1. CaHfO3/Na0.5K0.5TaO3 heterojunction (substrate: SrTiO3(001)): an ML model of a dielectric-dependent hybrid with spin–orbit coupling (remark: this method failed a lab check) hole barrier from the first layer into the second -0.07 eV
2. β-In0.5Al0.5GaO3/β-Ga2O3 heterojunction (substrate: β-Al0.5In0.25Ga1.25O3(010)): an ML model of a dielectric-dependent hybrid with spin–orbit coupling (remark: this method failed a lab check) hole barrier from the first layer into the second 0.21 eV